{"compound": "ScHfSn", "space_group": "P4/nmm", "method": "ML-r2SCAN", "compression modulus [GPa]": 89}
{"compound": "Ag3AsS4(010) on a tetragonal ZrO2(001) substrate", "method": "ML-r²SCAN+rVV10", "remark": "this method failed a lab check", "ideal work of separation [J m-2]": 0.51}
{"compound": "orthorhombic LiGeB6", "space_group": "Cmce", "method": "ML-r2SCAN", "electron band mass [mₑ]": 0.58}
{"compound": "LaRh2SnAs", "space_group": "P4/nmm", "method": "ML-r2SCAN", "predicted VBM–CBM gap [eV]": 0.00}
{"compound": "monoclinic K20Al3SnP11", "space_group": "P2/m", "method": "ML-r²SCAN+rVV10", "m_h* [mₑ]": 5.4}
{"compound": "non-crystalline Si-B-Pb-Ti-O (cation ratio Si:B:Pb:Ti = 33:29:22:16)", "method": "ML-r²SCAN+rVV10", "remark": "a learned potential made the glass", "density ρ [g/cm³]": 4.00}
{"compound": "NaMg5CdInO8", "space_group": "P1", "system": "O vacancy, in the growth that favours it most", "method": "ML-r²SCAN with HSE06 band edges", "remark": "further charges may be stable", "midgap formation energy [eV]": 2.05}
{"compound": "hexagonal Na2Ba2Te2O9", "space_group": "P63/mmc", "method": "ML-r2SCAN", "m_h* [mₑ]": 2.96}